Neural-network predictions for possibly hypothetical materials:

According to ML-r2SCAN, orthorhombic SrInAg7PdF14 (Pmn2_1) has an ωLO,max of 498 1/cm. At the ML-r2SCAN level, cubic Mg4P6N12Po (I-43m) shows an ωLO,max of 1169 1/cm.